Compound, Space group, System, Theory, Remark, Result
TaYO4(112) slab, I41/a, from the bulk band edges, ML-DFT-r2SCAN, -, ionization potential 7.86 eV
amorphous Sn-Zn-In-O (cation ratio Sn:Zn:In = 56:27:17), -, -, ML-r2SCAN+rVV10, a learned potential made the glass, formation energy -1.72 eV/atom